## amorphous Si₀.₉₅B₀.₀₅O₀.₈₂₈N₀.₇₆₅
ML-r2SCAN+rVV10 results
remark: a learned potential made the glass
density: 2.65 g/cm³

## P-4m2 InGaP2(112) [zincblende (110)] on P-3m1 Nd2O2S(01-11)
ML-r2SCAN+rVV10 with HSE06 band edges results
remark: 4f levels left out
valence offset (film less substrate): 1.47 eV

## BaTa₂S₆ (barium tantalum sulfide) [P-31m, no. 162]
ML-DFT (r2SCAN) results
formation energy: -1.43 eV/atom

## YMnInO₅ (yttrium manganese indium oxide) [C2/m, no. 12]
ML-hybrid DFT (HSE06) results
estimated band gap: 3.30 eV